{"compound": "PdCu on Ge(110)", "method": "ML-DFT (r2SCAN)", "interfacial energy γ [J m⁻²]": -0.39}